Surrogate-model predictions for known or invented materials (not first-principles results).

We ran ML-DFT (r2SCAN) on rhombohedral Al2 Cs1 O8 Si2 Tl1 [No. 146] (temperature: 300) and found that its Tr(κL)/3 of the isotopically pure material at 300 K (BTE, r2SCAN functional) is 1.29 W/(m·K).
We ran ML-DFT (r2SCAN) on monoclinic Ag1 Ga2 Sn1 [No. 15] and found that its predicted energy gap is 0.00 eV.
We ran ML-DFT (r2SCAN) on monoclinic Rb2 Si1 Te3 [No. 12] and found that its clamped-ion permittivity ε∞ computed with the r2SCAN functional is 4.48.
We ran ML-DFT (r2SCAN) on a dilute Ge dopant in hexagonal Hf [No. 194] and found that its solution energy E_sol (elemental solute reference) is -0.63 eV.
When a film of TiO2 (110) (P4_2/mnm) on palmierite-type Ba3V2O8 (01-12) is calculated with ML-r2SCAN+rVV10 with HSE06 band edges, the ΔEv (film relative to the substrate) is 0.34 eV.
We ran ML-r2SCAN with HSE06 band edges on Dy on Sr's site in Sr2CuGaO3S [P4/nmm] (in the growth that favours it most) (remark: further charges may be stable) and found that its formation energy ΔEf with the Fermi level at the center of the bandgap is 1.51 eV.
We ran ML-r2SCAN+rVV10 with HSE06 band edges on ML InSe in contact with Pt3Sn (111) (remark: this method failed a lab check) and found that its φBn is 0.63 eV.
When orthorhombic Cu1 K1 Te3 U1 [No. 63] is calculated with ML-r2SCAN+rVV10, the bulk modulus B0 is 26.8 GPa.
When a-Ga37S6Te57 is calculated with ML-r2SCAN with HSE06's shift (remark: a learned potential made the glass; this method failed a lab check), the predicted Tauc band gap is 0.92 eV.
When orthorhombic H7 Ir1 Rb3 [No. 42] is calculated with ML-DFT (r2SCAN), the heat of formation is -0.32 eV per atom.
When a-SiO2-B2O3-GeO2 (19.8 mol% B2O3 and 7.2 mol% GeO2, balance SiO2) is calculated with ML-r2SCAN with HSE06's shift (remark: a learned potential made the glass; this method failed a lab check), the predicted Tauc band gap is 7.02 eV.
We ran ML-DFT (r2SCAN) on MgY2WO6 [R3] and found that its bulk modulus B0 is 158 GPa.
When AgSc3O6 [R-3] is calculated with ML-hybrid DFT (HSE06), the predicted energy gap is 2.36 eV.
We ran ML-r2SCAN, quasi-harmonic to first order on Co3Ir7 [C2/m] and found that its r2SCAN-calculated average linear thermal expansivity at T = 300 K is 7.9 ×10⁻⁶ K⁻¹.
We ran ML-r2SCAN+rVV10 on monolayer MoSSe (Se side down) on Td-MoTe2 and found that its unrelaxed W_sep is 0.27 J m⁻².
We ran ML-DFT (r2SCAN) on monoclinic Al1 Be2 Cl8 Ge4 Rb1 S8 [No. 9] and found that its predicted energy gap is 3.16 eV.
When amorphous Ge33As11Sb8S25Te23 is calculated with ML-r2SCAN+D3 (remark: a learned potential made the glass), the ΔE_form is -0.03 eV per atom.
When substitutional Se on the Ca site in orthorhombic Al1 B1 Ca1 O4 [No. 37] is calculated with ML-DD-RSH-CAM (remark: further charges may be stable), the charge-state transition level (0/-) referenced to the VBM is 6.42 eV.
We ran ML-r2SCAN+rVV10 with HSE06 band edges on ML Bi2Te3 in contact with Tl (10-10) (remark: this method failed a lab check) and found that its φBn is -0.81 eV.
When a (001) slab of triclinic Ga2 O11 Si4 [No. 2] (from the bulk band edges) is calculated with ML-r2SCAN+rVV10, the ionization potential is 7.51 eV.
When AlN (10-10) contacted by CoAl is calculated with ML-DFT (r2SCAN), the interfacial energy is 2.44 J m⁻².
When a-Hf0.58Lu0.42OxNy (N/(N+O) = 0.19) is calculated with ML-DFT (r2SCAN) (remark: a learned potential made the glass), the static relative permittivity is 19.4.
We ran ML-r2SCAN+U on triclinic As6 Cu7 O24 Pb2 [No. 2] and found that its heat of formation is -1.26 eV per atom.
We ran ML-r2SCAN+rVV10 on monoclinic Fe1 Nb2 Se10 Ta1 [No. 6] and found that its plasma energy is 1.55 eV.
When tetragonal B2 Ca1 H8 [No. 84] is calculated with ML-DFT (r2SCAN), the predicted energy gap is 5.67 eV.
When a two-layer SnTe2 slab is calculated with ML-r2SCAN+rVV10 (remark: this method failed a lab check), the work of adhesion is 0.323 J m⁻².
When monoclinic F10 Sr1 Te2 [No. 15] is calculated with ML-r2SCAN+rVV10, the hole effective mass mh* is 4.5 m₀.
When orthorhombic Al1 S6 Sb1 Ti1 [No. 36] (temperature: 300) is calculated with ML-DFT (r2SCAN), the Tr(κL)/3 of the isotopically pure material at 300 K (BTE, r2SCAN functional) is 4.2 W/(m·K).
When amorphous In55Al21Ga20Zn4 oxide is calculated with ML-r2SCAN+rVV10 (remark: a learned potential made the glass), the per-atom formation energy is -2.11 eV per atom.
When a neutral S monovacancy in monoclinic Bi2 Ga4 S9 [No. 11] (S-rich) is calculated with ML-r2SCAN+rVV10, the formation energy is 2.00 eV.
We ran ML-DFT (r2SCAN) on tetragonal Cs1 Ir4 La1 Si4 [No. 129] and found that its predicted energy gap is 0.00 eV.
When a dilute Bi dopant in hexagonal Rh [No. 194] is calculated with ML-DFT (r2SCAN), the solution energy E_sol (elemental solute reference) is 1.07 eV.